These notes report only estimates from a machine-learned model of what the named methods would give, not calculations or measurements. Some random noise has been added.

Checked the ML-predicted r2SCAN+rVV10 relaxed film-substrate work of separation for the Ru(0001)/B-ended aluminium diboride-type ZrB2(0001) interface with 9.0 B atoms per square nanometre (remark: this method has passed no lab check, and failed one on pairs that react) and got 4.5 J/m2.
For a system consisting of the Pb/Si(110) heterointerface hosting substitutional S on the Si site (remark: an idealized interface), the ML-predicted r2SCAN interfacial dopant segregation energy is -2.72 eV.
The ML-predicted HSE06 functional places the neutral-pair binding energy (positive when the pair is more stable than its separate neutral parts) for Ge with the S_Ge substitutional defect sitting right next to the N_i defect at about 2.3 eV.
Modelling Cu(111) deposited over 1.0e15 atoms/cm² of Ti on Hf-ended HfB2(0001) (aluminium diboride structure) (remark: not checked against measurements) with ML-predicted r2SCAN, one finds that the work of separation (relaxed, with the impurity staying on whichever surface gives the lower energy) is 3.52 J/m².
Here the defect-defect binding energy for a complex of the Mo interstitial and an interstitial Mn atom at nearest-neighbour separation in In2O3 (Ia-3) (remark: all defects neutral) is given by ML-predicted HSE06 as 1.89 eV.
At the ML-predicted HSE06 level, the complex binding energy (sum of the two neutral formation energies minus that of the neutral pair) for the Co_i defect directly beside a single Ru atom replacing Ge in quartz-type GeO2 is 4.1 eV.
Q: What is the ML-predicted r2SCAN interface segregation energy (referenced to the dopant inside the semiconductor, negative if the best interface site attracts it) for one In atom in place of a host Ge atom at the interface of FeGe (FeSi type) on Ge(001) (remark: an idealized interface)? A: -0.3 eV.
Note on the ErSi/SiGe(001) interface with substitutional C on the Si site (remark: an idealized interface): segregation energy (negative when the best interface site is more stable than a site inside the semiconductor) with ML-predicted r2SCAN is about -1.4 eV.
